Output of a DFT surrogate for materials that may not exist (not calculations)

[ML-r²SCAN] glassy silicon niobium oxynitride (Si0.96Nb0.04O1.494N0.351) (remark: a learned potential made the glass): static dielectric constant = 4.96
[ML-r²SCAN] RbMoO6As (space group Fddd): electron effective mass = 3.3 m_e
[ML-r²SCAN] Pt3Zn on AlGaSb2(001): interface energy = -0.74 J/m²
[ML-r²SCAN with hybrid band edges] a-Ti0.7Zr0.3O1.22N0.52/4H-SiC (remark: a learned potential made the glass; this method failed a lab check): electron barrier = -0.83 eV